Estimates for ideal, clean interfaces

Fm-3m Th(111) on Fm-3m Rh(111)
functional: ML-estimated r²SCAN+rVV10
work of separation: 5.08 J/m²

R-3c Ga2O3(01-12) on Pca21 ZrO2(110)
functional: ML-estimated r²SCAN+rVV10
work of separation: 1.64 J/m²

CrB (010) on LaRh (010)
functional: ML-estimated r²SCAN+rVV10
work of separation: 3.16 J/m²

MoB2 (01-12) on Tm (0001)
functional: ML-estimated r²SCAN+rVV10
work of separation: 3.81 J/m²

Pb (111) on top of CdF2 (110) (fluorite type)
functional: ML-estimated r²SCAN+rVV10
remark: this method failed a lab check: a work of adhesion's change between two substrates
work of separation: 0.65 J/m²

YPd3 (111) on SnSb2Te4 (0001)
functional: ML-estimated r²SCAN+rVV10
remark: this method failed a lab check: work of separation
work of separation: 1.4 J/m²

CoSi2 (110) on ZrRh3 (100)
functional: ML-estimated r²SCAN+rVV10
work of separation: 4.53 J/m²

Ru (10-10) on SrNb4O6 (001)
functional: ML-estimated r²SCAN+rVV10
work of separation: 2.54 J/m²

NiGe (001) on Nb3Te (100)
functional: ML-estimated r²SCAN+rVV10
work of separation: 3.41 J/m²

TaC (100) on SiTe2 (10-10)
functional: ML-estimated r²SCAN+rVV10
work of separation: 0.78 J/m²

Au(001) on TaSi2(0001) (C40 structure)
functional: ML-estimated r²SCAN+rVV10
remark: this method has passed no lab check, and failed one on pairs that react
work of separation: 2.96 J/m²

FeSi (110) on MnO2 (110)
functional: ML-estimated r²SCAN+rVV10
work of separation: 2.21 J/m²

Ni2Si (001) on Ni3Sn4 (001)
functional: ML-estimated r²SCAN+rVV10
work of separation: 2.73 J/m²

SrPd2 (110) on Ga4GeO8 (20-1)
functional: ML-estimated r²SCAN+rVV10
remark: this method failed a lab check: work of separation
work of separation: 1.44 J/m²

YCu5 (10-10) on AlB2 (0001)
functional: ML-estimated r²SCAN+rVV10
work of separation: 3.5 J/m²

Ba3SnO (100) on CoPt (001)
functional: ML-estimated r²SCAN+rVV10
work of separation: 2.56 J/m²